# Output of a DFT surrogate for known or invented materials (not calculations)

1. Li2W(PO4)2 (P21/c): ML-r²SCAN+U predicted band gap 2.07 eV
2. Zr4Pt (I4/mmm), neutral V_Pt, Pt-rich limit: ML-r2SCAN formation energy 2.93 eV
3. amorphous La54Sr25Sc21 oxide: ML-r2SCAN (remark: a learned potential made the glass) formation energy -3.25 eV/atom
4. WPt9Ga2 (P4/mmm), (110) surface: ML-r2SCAN work function 4.97 eV